# Learned estimates of DFT results for possibly hypothetical materials (not simulated directly)

Formula, Symmetry, Functional, Shear modulus G [GPa]
SrCdDySb2, R-3m, ML-r2SCAN+rVV10, 25.4
NbCeGe2Te2, P4/n, ML-r2SCAN+rVV10, 40.0